Output of a DFT surrogate

ML-HSE06 gives Be3 Se1 Te2 (No. 9) an estimated smallest direct band-gap energy Eg,dir of 3.24 eV.

ML-r²SCAN+rVV10 and r²SCAN gives Ca2 Cl5 Rb1 (No. 140) an electron polaron binding energy of 129 meV.

ML-r²SCAN predicts that Lu2MnFe3 (P63/mmc) has an energy advantage of parallel spin alignment over the best alternative arrangement of -53 meV per magnetic atom.

ML-r²SCAN gives Al1 Cr1 Ru2 (No. 123) a C13 of 160 GPa.

ML-r²SCAN+SOC predicts that C12H15Cl2O4Ge (P21) has a CB spin splitting of 0.0 meV.

ML-r²SCAN shifted to the HSE06 gap predicts that PmSmF6 (P321) has a long-wavelength refractive-index anisotropy of 0.0141.

ML-r²SCAN+rVV10 gives Nd2BiO2 (I4/mmm) a modulus of elasticity of 88 GPa.

ML-r²SCAN predicts that Al1 Cu1 Mg2 S4 (No. 82) has a Debye temperature from the mean lattice vibrational frequency of 477 K.

ML-r²SCAN predicts that Nb1 Pd6 Zr1 (No. 194) has a minimum reflectance of the dip of 56.6 %.

ML-r²SCAN gives In4 Nb1 Ti5 (No. 123) a maximum plasma frequency of 3.11 eV.

ML-r²SCAN gives Ba3 Ga3 In2 Rh3 Sn4 (No. 123) an absorptance averaged over the solar spectrum in the opaque limit of 43.6 %.

ML-r²SCAN gives In2 Ni4 Zn1 (No. 65) an interband part of Im ε(ω) at a photon energy of 0.5 eV of 76.

ML-r²SCAN gives Bi1 Ga1 O6 Sb1 (No. 102) a cohesive energy Ec of 4.22 eV atom⁻¹.

ML-r²SCAN predicts that Bi2 K1 O6 Ru1 (No. 146) has a bulk modulus B of 64 GPa.

ML-r²SCAN predicts that Ca1 Sc2 Zn3 (No. 123) has a Poisson ratio of 0.243.

ML-r²SCAN predicts that UCoGa4 (P-62m) has a spectral reflectance R(λ) at 450 nm of 54.0 %.

ML-r²SCAN+rVV10 shifted to the HSE06 gap gives Br1 Cl1 H1 Sc1 (No. 186) a 589 nm refractive index of 2.27.

ML-r²SCAN with HSE06's shift predicts that glassy BYOxNy (B:Y = 65:35, O:N = 65:35) (remark: a learned potential made the glass; this method failed a lab check) has a n (λ = 633 nm) of 1.888.

ML-r²SCAN gives Al1 K1 O2 (No. 88) (at 300 K) a 90% thermal conductivity accumulation frequency of 541 cm^-1.

ML-r²SCAN gives Hf4 Ir9 La3 Zr2 (No. 65) a lowest of the three principal unscreened plasma energies of 2.41 eV.

ML-r²SCAN gives Ag1 Ga2 Mg1 (No. 123) a spectral width of the hyperbolic regime of 0.000 eV.

ML-r²SCAN+rVV10 and r²SCAN gives Ag2 Al1 Ga1 Se4 (No. 82) a frequency of the highest polar LO mode of 373 cm^-1.

ML-r²SCAN predicts that Ca2 Fe3 Ni1 Sb4 (No. 115) has a spectral reflectance R(λ) at 633 nm of 45.8 %.

ML-r²SCAN+rVV10 predicts that As2 P1 (No. 164) has a mean phonon frequency of 194 cm^-1.